Surrogate-model predictions

Crystal & Theory & Remark & Hole barrier from the first layer into the second [eV] \\
\hline
GaAs0.0625Sb0.9375/In0.3125Al0.1875Ga0.5As0.5Sb0.5 on InP(001) & ML-HSE06 + SOC & this method failed a lab check & 0.39 \\
Zn$_x$Cd$_{1-x}$Se (x = 0.125)/Si$_{1-x}$Ge$_x$ (x = 0.25) heterostructure on GaAs$_{0.5}$Sb$_{0.5}$(001) & ML-HSE06 + SOC & this method failed a lab check & -0.91 \\
In0.0625Al0.5Ga0.4375As/Hg0.1875Zn0.8125S0.0625Te0.9375 on In0.75Al0.25As(001) & ML-HSE06 + SOC & this method failed a lab check & -0.15 \\
Si$_{1-x}$Ge$_x$ (x = 0.8125)/Zn$_{0.0625}$Mg$_{0.9375}$S$_{0.6875}$Te$_{0.3125}$ heterostructure on Si$_{0.75}$Ge$_{0.25}$(110) & ML-HSE06 + SOC & this method failed a lab check & 1.44 \\